a V3B2 contact to c-BN(001) was studied in ML-r2SCAN with HSE06 band edges (remark: this method failed a lab check), where its n-SBH equals 3.07 eV.